Estimates for ideal, clean interfaces

With ML-predicted r2SCAN+rVV10, we obtain for a cubic RhSi (110)/cubic LaPt2 (110) junction a work of separation W_sep of 3.08 J m⁻².
With ML-predicted r2SCAN+rVV10, we obtain for an orthorhombic ZrTe5 (010)/monoclinic Ni3Sn4 (20-1) junction a work of separation W_sep of 0.85 J m⁻².
With ML-predicted r2SCAN+rVV10, we obtain for R-3m LiPb(10-11) on Pm-3m HoTl(111) a work of separation W_sep of 1.5 J m⁻².
Calculations on a hexagonal La (0001)/cubic YB6 (111) junction with ML-predicted r2SCAN+rVV10 yield a work of separation W_sep of 2.13 J m⁻².
Calculations on a tetragonal IrO2 (110)/rhombohedral CsICl2 (01-12) junction with ML-predicted r2SCAN+rVV10 (remark: this method failed a lab check: work of separation) yield a work of separation W_sep of 1.29 J m⁻².
With ML-predicted r2SCAN+rVV10, we obtain for the BaF2 (110) (fluorite structure)–Sn (100) interface (remark: this method failed a lab check: a work of adhesion's change between two substrates) a work of separation W_sep of 0.33 J m⁻².
With ML-predicted r2SCAN+rVV10, we obtain for a cubic Ba3SnO (110)/tetragonal Zr5Te4 (100) junction a work of separation W_sep of 0.55 J m⁻².
With ML-predicted r2SCAN+rVV10, we obtain for a cubic CoSi (100)/tetragonal Zr9S2 (001) junction a work of separation W_sep of 3.84 J m⁻².
Calculations on a cubic Ir (110)/cubic Li3Sb (110) junction with ML-predicted r2SCAN+rVV10 (remark: this method failed a lab check: work of separation) yield a work of separation W_sep of 2.99 J m⁻².
With ML-predicted r2SCAN+rVV10, we obtain for a hexagonal NbN (10-11)/cubic YbIn (110) junction a work of separation W_sep of 2.66 J m⁻².
Calculations on a cubic Co2MnAl (100)/cubic Ca3SnO (110) junction with ML-predicted r2SCAN+rVV10 (remark: this method failed a lab check: work of separation) yield a work of separation W_sep of 1.52 J m⁻².
Calculations on a cubic Th (110)/orthorhombic Y3Ge5 (010) junction with ML-predicted r2SCAN+rVV10 yield a work of separation W_sep of 2.23 J m⁻².
With ML-predicted r2SCAN+rVV10, we obtain for F-43m InP(100) on F-43m InAs(100) a work of separation W_sep of 3.15 J m⁻².
Calculations on a tetragonal Sn (110)/orthorhombic V3B4 (001) junction with ML-predicted r2SCAN+rVV10 yield a work of separation W_sep of 3.08 J m⁻².
Calculations on a cubic TaRuSb (100)/cubic PbS (110) junction with ML-predicted r2SCAN+rVV10 yield a work of separation W_sep of 1.59 J m⁻².
With ML-predicted r2SCAN+rVV10, we obtain for a cubic LaRh2 (111)/cubic GaN (111)A junction (remark: this method failed a lab check: work of separation) a work of separation W_sep of 2.98 J m⁻².
With ML-predicted r2SCAN+rVV10, we obtain for a tetragonal AuBr (001)/monoclinic Bi2O3 (010) junction a work of separation W_sep of 0.17 J m⁻².
Calculations on the Ta2C (0001) (anti-CdI2 structure)–Na (110) interface with ML-predicted r2SCAN+rVV10 (remark: this method has passed no lab check, and failed one on pairs that react) yield a work of separation W_sep of 1.43 J m⁻².
With ML-predicted r2SCAN+rVV10, we obtain for an orthorhombic Cu3Ge (001)/cubic RbI (100) junction (remark: this method failed a lab check: work of separation) a work of separation W_sep of 0.39 J m⁻².
Calculations on an orthorhombic Ru2Si (001)/monoclinic Zn2V2O7 (110) junction with ML-predicted r2SCAN+rVV10 (remark: this method failed a lab check: work of separation) yield a work of separation W_sep of 1.34 J m⁻².
With ML-predicted r2SCAN+rVV10, we obtain for a monoclinic Ni3Sn4 (001)/cubic K2PdCl6 (111) junction (remark: this method failed a lab check: work of separation) a work of separation W_sep of 0.92 J m⁻².
With ML-predicted r2SCAN+rVV10, we obtain for the LaInO3 (001) (orthorhombic perovskite structure)–Pt (001) interface (remark: this method failed a lab check: a work of adhesion's change between two substrates) a work of separation W_sep of 1.83 J m⁻².
Calculations on a tetragonal HfH2 (101)/orthorhombic Ni2Si (100) junction with ML-predicted r2SCAN+rVV10 yield a work of separation W_sep of 3.16 J m⁻².
With ML-predicted r2SCAN+rVV10, we obtain for an orthorhombic Pb3O4 (110)/rhombohedral Bi2Se3 (0001) junction a work of separation W_sep of 0.27 J m⁻².